A fitted model's guesses for possibly hypothetical materials:

compound, symmetry, case, theory, defect formation energy [eV]
NiLi5N2, #191, "neutral nitrogen vacancy (V_N), N-rich", ML-r2SCAN meta-GGA, 2.58